Surrogate-model predictions

Q: What does estimated r²SCAN+rVV10 give for Ag(111) deposited on TiAl(101)?
A: The work of separation W$_{sep}$ is 2.79 J m-2.

Q: What does estimated r²SCAN+rVV10 give for NbPd$_{3}$(101) deposited on PbTe(100) (remark: this method failed a lab check: work of separation)?
A: The work of separation W$_{sep}$ is 2.28 J m-2.